ML estimates for possibly hypothetical materials (not calculations)

ML-r²SCAN predicts that zinc oxide (10-10) covered by rhenium monosilicide has an interface energy of 0.76 J/m².
ML-r²SCAN predicts that non-crystalline magnesium-copper-iron-nickel (55 at.% Mg, 19 at.% Cu, 17 at.% Fe and 9 at.% Ni) (remark: a learned potential made the glass) has a formation energy of 0.08 eV/atom.
ML-HSE06 on a learned potential's paths gives Eu migration by the vacancy mechanism in Eu4SBr6 (P63mc) (charge: 2, path: the easiest) a migration barrier of 1.61 eV.
ML-DD-RSH-CAM with spin-orbit coupling predicts that KHf3GaTe8 (Fmm2) has an estimated band gap of 0.85 eV.
ML-r²SCAN predicts that Hg3Sc2F14 (P-1) (remark: without LO-TO splitting) has a highest zone-center phonon frequency of 561 cm⁻¹.
ML-r²SCAN+rVV10 predicts that AgGa5Se8 (P-42m) (remark: without LO-TO splitting) has a highest zone-center phonon frequency of 285 cm⁻¹.
ML-r²SCAN+U predicts that the (391) surface plane of Ca4FeNbO8 (Cmmm) (from the bulk band edges) has an ionization potential of 4.64 eV.
ML-r²SCAN+rVV10 with HSE06 band edges gives V(110) on LiGaO2(010) (β-NaFeO2 structure) an electron barrier of 0.81 eV.
ML-r²SCAN predicts that Ti in Cu at 400 K has a free energy of segregation to grain boundaries of -0.48 eV.
ML-HSE gives the N_Te defect in BiScTe3 (R3m) (remark: further charges may be stable) a transition level above valence band (0/-1) of 0.02 eV.
ML-r²SCAN gives Ag4Pd2O (I4/mmm) a formation energy of -0.14 eV per atom.
ML-HSE06 on a learned potential's paths gives Pb diffusing interstitially in PbTa2O6 (C2/c) (ion charge: 2, path: the easiest) a migration barrier of 0.86 eV.
ML-r²SCAN gives CaInO(ErO3) (Pnma) a static dielectric constant of 14.2.
ML-r²SCAN predicts that Li4(GeH4)(NH2)3 (I213) has a hole mass of 7.2 m_e.
ML-HSE predicts that Tm2Te4O11 (C2/c) has a static dielectric constant of 20.9.
ML-r²SCAN+rVV10 gives 1L tin monoxide contacted by titanium carbide (100) a unrelaxed work of separation of 0.77 J/m².